Ca3Mg2Pd4 (space group C2/m) / ML-DFT-r2SCAN / formation energy per atom -0.62 eV/atom
ScY5C6 (space group C2/m) / ML-DFT-r2SCAN / formation energy per atom -0.39 eV/atom
Cs2RuZnF6 (space group R-3m) / ML-r²SCAN+U / formation energy per atom -2.50 eV/atom
LiSi6As4 (space group C2) / ML-DFT-r2SCAN / formation energy per atom -0.12 eV/atom
Co9Sn4Br2 (space group Fmm2) / ML-DFT-r2SCAN / formation energy per atom 0.02 eV/atom
MgW7N12 (space group Cm) / ML-DFT-r2SCAN / formation energy per atom -0.52 eV/atom
olivine NaYGeO4 / ML-DFT-r2SCAN / formation energy per atom -2.70 eV/atom
Ta3Ti2Te6Rh3W3 (space group Cm) / ML-DFT-r2SCAN / formation energy per atom -0.41 eV/atom
Ag2PdSnSe4 (space group I-42m) / ML-DFT-r2SCAN / formation energy per atom -0.23 eV/atom
AgMg2TaTe2S2 (space group P222) / ML-DFT-r2SCAN / formation energy per atom -0.87 eV/atom
Th2V3Si4 (space group P21/c) / ML-DFT-r2SCAN / formation energy per atom -0.66 eV/atom
Sr9Mg4Ni (space group P63/mmc) / ML-DFT-r2SCAN / formation energy per atom 0.00 eV/atom